Estimates for ideal, clean interfaces

ML-estimated r2SCAN+rVV10 gives the PrCd(110)/YSi(111) interface a work of separation W_sep of 1.88 J/m2.
ML-estimated r2SCAN+rVV10 gives the CuGaS2(110)/c-BN(110) interface a work of separation W_sep of 0.75 J/m2.
ML-estimated r2SCAN+rVV10 gives the Ba3GeO(010)/GdAlO3(001) interface a work of separation W_sep of 0.89 J/m2.
ML-estimated r2SCAN+rVV10 predicts that the LaS(100)/RbAgO(110) interface (remark: this method failed a lab check: work of separation) has a work of separation W_sep of 0.99 J/m2.
ML-estimated r2SCAN+rVV10 predicts that the HfSiO4(101)/Al(001) interface (remark: this method failed a lab check: a work of adhesion's change between two substrates) has a work of separation W_sep of 1.21 J/m2.
ML-estimated r2SCAN+rVV10 gives the ZnGa2Se4(100)/CaTiO3(010) interface a work of separation W_sep of 0.36 J/m2.
ML-estimated r2SCAN+rVV10 gives the BaHBr(001)/Sr3GeO(010) interface a work of separation W_sep of 0.37 J/m2.
ML-estimated r2SCAN+rVV10 predicts that the Ru2Si(001)/ZrW2(110) interface has a work of separation W_sep of 5.74 J/m2.